Machine-learning estimates, not calculations

I4/mmm Ca4Bi2O(001) on Pm-3m Ca3SnO(110) | ML-r²SCAN+rVV10 | interfacial work of separation 0.72 J/m²